Neural-network predictions for known or invented materials (not simulated directly):

compound  theory  remark  reversible work per unit area to separate the interface into two free surfaces [J/m2]
dinickel silicide (210)–CuPd(110) interface  ML-r2SCAN+rVV10  this method failed a lab check  3.66
tungsten disilicide (110)–aluminum(001) interface  ML-r2SCAN+rVV10  this method failed a lab check  2.82
tungsten disilicide (110)–Pt3Sn(111) interface  ML-r2SCAN+rVV10  this method failed a lab check  3.58
zirconium silicate (100)–bismuth(0001) interface  ML-r2SCAN+rVV10  this method failed a lab check  0.36
niobium nitride (110)–platinum(111) interface  ML-r2SCAN+rVV10  this method failed a lab check  4.00
barium fluoride (111)–cobalt(0001) interface  ML-r2SCAN+rVV10  this method failed a lab check  0.55
tin dioxide (100)–scandium(0001) interface  ML-r2SCAN+rVV10  this method failed a lab check  5.17
cobalt disilicide (111)–nickel monoaluminide (110) interface  ML-r2SCAN+rVV10  this method failed a lab check  3.07
Ti-terminated titanium silicon carbide (0001)–aluminum(001) interface  ML-r2SCAN+rVV10  this method failed a lab check  3.94
osmium dioxide (101)–CuPd(110) interface  ML-r2SCAN+rVV10  this method failed a lab check  2.02
Zr(0001) on Li3PO4(010) (lithiophosphate structure)  ML-r2SCAN+rVV10  this method failed a lab check  0.97
Ta(110) on Si3N4(0001) (α-silicon nitride structure)  ML-r2SCAN+rVV10  this method failed a lab check  3.33
barium oxide (110)–gold(111) interface  ML-r2SCAN+rVV10  this method failed a lab check  0.97
TiO2-terminated strontium titanate (001)–gold(001) interface  ML-r2SCAN+rVV10  this method failed a lab check  0.93
lead tungstate (101)–gallium(010) interface  ML-r2SCAN+rVV10  this method failed a lab check  0.50
tantalum disilicide (10−11)–tungsten(110) interface  ML-r2SCAN+rVV10  this method failed a lab check  4.46
B-terminated zirconium diboride (0001)–palladium(001) interface  ML-r2SCAN+rVV10  this method failed a lab check  4.92
lanthanum aluminate (10−14)–calcium(001) interface  ML-r2SCAN+rVV10  this method failed a lab check  1.16
yttrium fluoride (001)–lead(111) interface  ML-r2SCAN+rVV10  this method failed a lab check  0.39
layered boron nitride-type boron nitride (0001)–cadmium(0001) interface  ML-r2SCAN+rVV10  this method failed a lab check  0.37
yttrium orthovanadate (100)–rhenium(0001) interface  ML-r2SCAN+rVV10  this method failed a lab check  1.06
strontium hafnate (001)–rhenium(0001) interface  ML-r2SCAN+rVV10  this method failed a lab check  1.68
Sc(0001) on LaGaO3(100) (orthorhombic perovskite structure)  ML-r2SCAN+rVV10  this method failed a lab check  3.42
beryllium aluminate (101)–iridium(111) interface  ML-r2SCAN+rVV10  this method failed a lab check  1.27